Surrogate-model predictions

| Crystal | Method | Remark | Work of separation [J/m²] |
|---|---|---|---|
| PtCoO<sub>2</sub>(01-12)/Pd(100) stack | ML-predicted r2SCAN+rVV10 | - | 2.42 |
| TbAs(100)/Bi(01-12) stack | ML-predicted r2SCAN+rVV10 | - | 0.66 |
| TmMg(100)/RuSi(100) stack | ML-predicted r2SCAN+rVV10 | this method failed a lab check: work of separation | 3.66 |
| fcc Co(100)/Ni<sub>3</sub>Sn<sub>4</sub>(20-1) stack | ML-predicted r2SCAN+rVV10 | - | 2.97 |
| AlF<sub>3</sub>(01-12)/Sr<sub>4</sub>P<sub>2</sub>O(001) stack | ML-predicted r2SCAN+rVV10 | - | 0.7 |
| Ti<sub>2</sub>O<sub>3</sub>(11-20)/ZrCoBi(110) stack | ML-predicted r2SCAN+rVV10 | this method failed a lab check: work of separation | 1.63 |
| Ru(0001)/NiAl(110) stack | ML-predicted r2SCAN+rVV10 | - | 4.59 |
| LuS(100)/SrPd<sub>5</sub>(0001) stack | ML-predicted r2SCAN+rVV10 | - | 3.09 |
| P4/mmm MnPt(001) on Pm-3m SrTl(110) | ML-predicted r2SCAN+rVV10 | - | 2.28 |
| TiRu(100)/cubic ZrO<sub>2</sub>(110) stack | ML-predicted r2SCAN+rVV10 | this method failed a lab check: work of separation | 2.29 |
| P4/nmm ThOSe(001) on P63/mmc MoSe2(0001) | ML-predicted r2SCAN+rVV10 | - | 0.28 |
| triclinic HfZrO<sub>4</sub>(101) [baddeleyite (-101)]/NaTmS<sub>2</sub>(0001) stack | ML-predicted r2SCAN+rVV10 | - | 0.78 |
| Nb<sub>2</sub>C(100)/Fe(100) stack | ML-predicted r2SCAN+rVV10 | - | 3.63 |
| Pm-3m MgPd(110) on P-3m1 Ag2BaS2(0001) | ML-predicted r2SCAN+rVV10 | this method failed a lab check: work of separation | 1.25 |
| Ba<sub>2</sub>ZnSb<sub>2</sub>(010)/KAlF<sub>4</sub>(001) stack | ML-predicted r2SCAN+rVV10 | - | 0.38 |
| PtIn<sub>2</sub>(110)/PtSn(10-11) stack | ML-predicted r2SCAN+rVV10 | - | 2.15 |
| Y<sub>2</sub>SiO<sub>5</sub>(001) (X2 oxyorthosilicate structure)/Al(111) interface | ML-predicted r2SCAN+rVV10 | this method failed a lab check: a work of adhesion's change between two substrates | 0.98 |
| YB<sub>6</sub>(110)/NiB(110) stack | ML-predicted r2SCAN+rVV10 | - | 4.04 |
| P4/nmm HfSiS(001) on R-3m SrSn2As2(0001) | ML-predicted r2SCAN+rVV10 | - | 0.45 |
| Co<sub>2</sub>FeAl(111)/WSe<sub>2</sub>(0001) stack | ML-predicted r2SCAN+rVV10 | this method failed a lab check: work of separation | 0.95 |
| LaRu<sub>2</sub>(111)/KO(111) stack | ML-predicted r2SCAN+rVV10 | this method failed a lab check: work of separation | 1.48 |
| YPt<sub>2</sub>(100)/Si<sub>3</sub>Ge(112) [diamond structure (110)] stack | ML-predicted r2SCAN+rVV10 | this method failed a lab check: work of separation | 3.04 |
| Rb<sub>2</sub>HgO<sub>2</sub>(101)/Ge(110) stack | ML-predicted r2SCAN+rVV10 | - | 0.47 |
| LuVO<sub>4</sub>(100)/TiO<sub>2</sub>(110) [P4<sub>2</sub>/mnm] stack | ML-predicted r2SCAN+rVV10 | - | 1.49 |
| CoSi<sub>2</sub>(110)/CuAu<sub>3</sub>(110) stack | ML-predicted r2SCAN+rVV10 | - | 2.56 |
| tetragonal HfO<sub>2</sub>(101)/CaCrO<sub>4</sub>(100) stack | ML-predicted r2SCAN+rVV10 | - | 1.09 |
| HgCdTe<sub>2</sub>(100) [zincblende (110)]/Ba<sub>2</sub>ZnN<sub>2</sub>(110) stack | ML-predicted r2SCAN+rVV10 | - | 0.65 |
| NdSe<sub>2</sub>(100)/AlInP<sub>2</sub>(112) [zincblende (110)] stack | ML-predicted r2SCAN+rVV10 | - | 0.61 |
| V<sub>2</sub>GaC(0001)/PtGe(001) stack | ML-predicted r2SCAN+rVV10 | - | 3.76 |
| V<sub>2</sub>GaC(0001)/La<sub>3</sub>TaO<sub>7</sub>(100) stack | ML-predicted r2SCAN+rVV10 | this method failed a lab check: work of separation | 0.73 |
| TbMg(100)/CaMoO<sub>4</sub>(001) stack | ML-predicted r2SCAN+rVV10 | this method failed a lab check: work of separation | 2.81 |
| SrSb<sub>2</sub>O<sub>6</sub>(11-20)/Sm<sub>2</sub>O<sub>2</sub>S(0001) stack | ML-predicted r2SCAN+rVV10 | - | 1.63 |